Machine-learning estimates, not calculations

| compound | space group | case | theory | remark | result |
|---|---|---|---|---|---|
| monoclinic HfO2 | P21/c | In_Hf-La_Hf complex | ML-predicted HSE06 | - | binding energy, neutral complex from neutral partners 1.25 eV |
| sinoite (Si2N2O) | - | nearest-neighbor pair of an In_Si substitution and substitutional Hf on the Si sublattice | ML-estimated HSE06 | shallow levels aren't counted | ε(+1/0) above the valence band maximum 0.21 eV |
| zircon-type HfSiO4 | - | Ag_Si-C_i pair | ML-HSE06 | shallow levels aren't counted | E(+1/-1) − E_VBM 3.19 eV |
| rutile SnO2 | - | zinc in place of one tin atom next to an extra, interstitial nickel atom | surrogate HSE06 | shallow levels aren't counted | +1/0 level relative to the VBM 1.1 eV |
| zinc-blende ZnTe | - | Si on Te's site next to interstitial Zn | ML-HSE06 | shallow levels aren't counted | ε(+2/0) referenced to the valence band edge 0.08 eV |
| diamond | - | interstitial O immediately neighbouring substitutional Mg on the C site | ML-predicted HSE06 | shallow levels aren't counted | location of ε(+1/0) above the valence band edge 1.21 eV |
| α-Al2O3 | - | diffusing Pt interstitials [+4] | ML-HSE06 | - | activation energy for migration 4.36 eV |
| hexagonal La2O3 | P-3m1 | Y on the La site beside As on the La site | ML-predicted HSE06 | - | binding energy of the -2 complex 0.17 eV |